Task: estimate the ML-r²SCAN and r²SCAN+rVV10 result for Cd7MoAs16 in I222.
Answer: optical dielectric constant 13.7

Q: What does ML-r²SCAN with HSE06 band edges give for antisite N on the O sublattice in AlO4N in Pca21 (at the chemical potential limit most favorable to the defect) (remark: further charges may be stable)?
A: The formation energy ΔE_f with the Fermi level at the center of the bandgap is 3.92 eV.

Q: What does ML-r²SCAN+rVV10 with HSE06 band edges give for WSSe monolayer (S side down) in contact with PdTe2 (remark: this method failed a lab check)?
A: The n-SBH is 0.77 eV.

Task: estimate the ML model of a dielectric-dependent hybrid + spin-orbit coupling result for the Sr0.5Pb0.5Hf0.25Sn0.75O3/KxNa1−xNbO3 (x = 0.5) heterojunction on BaSn0.25Ti0.75O3(001) (remark: this method failed a lab check).
Answer: electron barrier from the first layer into the second layer -1.74 eV

Task: estimate the ML-DFT (r2SCAN) result for Pt2WC in P63/mmc.
Answer: bulk modulus B_0 291 GPa

Task: estimate the ML-DFT (r2SCAN) result for Ti9GaFe3C4N6 in P-6c2.
Answer: plasma frequency ω_p 2.05 eV

Task: estimate the ML-DFT (r2SCAN) result for SnPtLa in Fmm2.
Answer: plasma frequency ω_p 1.71 eV

Q: What does ML-r²SCAN+U give for Bi4Nb2Ti2AsO15 in P-3m1 (remark: without LO-TO splitting)?
A: The highest Γ-point phonon frequency is 820 cm^-1.

Q: What does ML-DFT (r2SCAN) give for Li3Sc in Cmcm?
A: The bulk modulus B_0 is 23.4 GPa.

Task: estimate the ML-DFT (r2SCAN) result for Ag2SbAsSe4 in Imma.
Answer: plasma frequency ω_p 1.08 eV

Q: What does ML-DFT (r2SCAN) give for HfCrBaO6 (100) in P21/m?
A: The ionization potential (IP) is 6.82 eV.

Task: estimate the ML-hybrid DFT (HSE06) result for the (110) surface of BaHgO2 in I4/mcm (from the bulk band edges).
Answer: ionization potential (IP) 4.83 eV

Q: What does ML-DFT (r2SCAN) give for Ru2TaY in Fm-3m?
A: The bulk modulus B_0 is 190 GPa.

Task: estimate the ML-hybrid DFT (HSE06) result for Sc2SbS7 in C2.
Answer: estimated electronic band gap 1.38 eV

Task: estimate the ML-r²SCAN+rVV10 with HSE06 band edges result for Ti(0001)/CeO2(110) (fluorite structure).
Answer: n-SBH 0.56 eV

Q: What does ML-GW (G0W0 from r²SCAN) give for BaO3 in P-421m?
A: The estimated electronic band gap is 5.52 eV.

Task: estimate the ML-DFT (r2SCAN) result for an isolated Ir solute atom in manganese metal in Im-3m.
Answer: enthalpy of solution from the pure element -0.97 eV

Q: What does an ML model of a dielectric-dependent hybrid + spin-orbit coupling give for LaScO3/LaGaO3 on LaScO3(001) (remark: this method failed a lab check)?
A: The electron barrier from the first layer into the second layer is -0.80 eV.

Q: What does ML-r²SCAN+rVV10 give for Te0.67Se0.3As0.03 glass (remark: a learned potential made the glass)?
A: The Young's modulus is 17.5 GPa.

Q: What does ML-DFT (r2SCAN) give for Au3Rh4PdTa8 in I4mm?
A: The plasma frequency ω_p is 4.02 eV.

Q: What does ML-r²SCAN+rVV10 give for C4H5ClN2S in Pca21?
A: The electron band mass is 4.9 m0.

Task: estimate the ML-r²SCAN+rVV10 result for Zn0.45Te0.39Sn0.11Se0.05 glass (remark: a learned potential made the glass).
Answer: formation energy E_f -0.38 eV/atom

Task: estimate the ML model of a dielectric-dependent hybrid + spin-orbit coupling result for the NaTaO3/LaAlxY1−xO3 (x = 0.75) heterojunction on LSAT(001) (remark: this method failed a lab check).
Answer: electron barrier from the first layer into the second layer 2.07 eV

Task: estimate the ML-DFT (r2SCAN) result for PdSi2 in Fd-3m.
Answer: rigidity modulus 22.7 GPa